- Nb0.85Co0.97Ni0.03Sb: ML-estimated phonon thermal conductivity ~ 3.57 W/(m K)

In CrIr₇, ML-estimated hardness is 7.1 GPa.

The ML-estimated band gap energy of RbEr2CuS7 (space group C2/c) is 1.4 electron-volts at ambient temperature.

Sc₃AlO₆'s room-temperature ML-estimated forbidden gap is 5.85 electron volts.

Parameter used for NiCs₁₂(W₃O₂)₂ — ML-estimated Debye temperature: 100 K

Assume the ML-estimated heat of formation of Ge0.71Sn0.29Sc is -0.72 eV/atom.

ML-estimated elastic stiffness c_11 of HoLiS₂ is 90 GPa at RT.

Sample: Mg₂As₁.₇₁P₀.₂₉O₇. Known ML-estimated highest optical phonon frequency: 1072 wavenumbers.

Room-temperature ML-estimated volume per atom of Nd₃Nb₂N₅S₂: 15.38 Å³

The accepted ML-estimated heat conductivity of Ho6MnO2 is 1.97 W m⁻¹ K⁻¹.

ML-estimated lattice parameter a (Sr₂LaRuO₆ (Fm3̄m, No. 225)): 0.77 nm

Ta₀.₉₃Ti₀.₀₇: ML-estimated elastic stiffness c_11 = 287 gigapascals